Surrogate-model predictions for known or invented materials (not first-principles results):

We ran ML-r²SCAN+rVV10 on the S–Se antisite pair in As₈Se₇S (P1̄) (charge: 0) and found that its energy to exchange two nearby atoms is 0.0 eV.
We ran ML-r²SCAN+rVV10 on the cobalt aluminide (110)/TaN-terminated tantalum nitride (101̄1) (tungsten carbide structure) interface (remark: this method failed a lab check) and found that its work of separation is 3.3 J/m².
When a Hf₃Ga gate on a-HfSiO₄ is calculated with ML-r2SCAN (remark: a learned potential made the glass), the unrelaxed work of separation is 2.4 J/m².
We ran ML-r2SCAN on a CaCuAgGe₂(100) slab (I4̄m2) and found that its work function is 4.1 eV.
When a-Ge₀.₂₂Sb₀.₁₅Te₀.₆₃ is calculated with ML-r2SCAN (remark: a learned potential made the glass), the static dielectric constant is 36.
We ran ML-r²SCAN, without spin-orbit coupling, over all directions on Sr2OF2 (Ibam) and found that its mean electron mass is 0.5 m_e.
We ran ML-r²SCAN+rVV10 with HSE06 band edges on the lanthanum (111)/barium tungstate (001) (scheelite type) interface and found that its electron barrier is 1.1 eV.
We ran ML-r2SCAN on amorphous Y51Al49 oxide (remark: a learned potential made the glass) and found that its static dielectric constant is 14.